Estimates for ideal, clean interfaces

compound	theory	remark	work of separation [J/m²]
cubic Sc<sub>3</sub>InN(110) on hexagonal NiSb(10-11)	surrogate r2SCAN+rVV10	-	2.78
cubic PrB<sub>6</sub>(111) on rhombohedral B<sub>13</sub>C<sub>2</sub>(0001)	surrogate r2SCAN+rVV10	-	3.33
cubic LaRu<sub>2</sub>(100) on orthorhombic antiperovskite Ba<sub>3</sub>GeO(010)	surrogate r2SCAN+rVV10	this method failed a lab check: work of separation	1.37
zircon-type CaCrO<sub>4</sub>(110) on rhombohedral MgCN<sub>2</sub>(01-12)	surrogate r2SCAN+rVV10	-	0.67
tetragonal Zr<sub>2</sub>Ni(101) on monoclinic NbSe<sub>3</sub>(001)	surrogate r2SCAN+rVV10	-	2.91
cubic LiBr(100) on K2NiF4-type Ba<sub>2</sub>ZrS<sub>4</sub>(001)	surrogate r2SCAN+rVV10	-	0.37
cubic Fe(100) on SiC(100) [F-43m]	surrogate r2SCAN+rVV10	this method failed a lab check: work of separation	5.99
Fddd SrN6(113) on I-42d CuGaS2(101)	surrogate r2SCAN+rVV10	-	0.58
cubic VN(100) on rhombohedral AgScO<sub>2</sub>(01-12)	surrogate r2SCAN+rVV10	this method failed a lab check: work of separation	1.23
tetragonal KAgO(110) on rhombohedral Sb<sub>2</sub>TeSe<sub>2</sub>(0001)	surrogate r2SCAN+rVV10	-	0.34
face-centered cubic Au(100) on tetragonal Ag<sub>2</sub>BaGeS<sub>4</sub>(001)	surrogate r2SCAN+rVV10	this method failed a lab check: work of separation	1.07
tetragonal MoO<sub>2</sub>(101) on rhombohedral Sb<sub>2</sub>TeSe<sub>2</sub>(0001)	surrogate r2SCAN+rVV10	this method failed a lab check: work of separation	0.54
F-43m ZnTe(110) on R-3m TlSbTe2(10-14)	surrogate r2SCAN+rVV10	-	0.5
CsCl-type ErMg(111) on rhombohedral RbTmS<sub>2</sub>(10-14)	surrogate r2SCAN+rVV10	this method failed a lab check: work of separation	1.43
tetragonal ZrAl<sub>3</sub>(001) on hexagonal Be(0001)	surrogate r2SCAN+rVV10	-	2.64
Pb(111) on In2O3(11−20) (corundum structure)	surrogate r2SCAN+rVV10	this method failed a lab check: a work of adhesion's change between two substrates	0.78
Pm-3n Mo3Ga(100) on Pm-3m NbO(100)	surrogate r2SCAN+rVV10	-	4.13
Fm-3m Ca(100) on C2/m TiO(20-1)	surrogate r2SCAN+rVV10	-	1.57
antifluorite Ir<sub>2</sub>P(111) on rhombohedral CdCl<sub>2</sub>(0001)	surrogate r2SCAN+rVV10	this method failed a lab check: work of separation	0.42
R-3c TeO3(11-20) on P42/mnm MnO2(100)	surrogate r2SCAN+rVV10	-	2.64
Fm-3m Co2FeSi(110) on Fm-3m HfC(100)	surrogate r2SCAN+rVV10	-	3.36
MoB(112)–V(110) interface	surrogate r2SCAN+rVV10	this method has passed no lab check, and failed one on pairs that react	5.38
P4/mmm MnPt(101) on P6/mmm YB2(10-11)	surrogate r2SCAN+rVV10	-	2.93
Fm-3m Co(111) on I4/mmm Ba2ZrS4(101)	surrogate r2SCAN+rVV10	this method failed a lab check: work of separation	1.12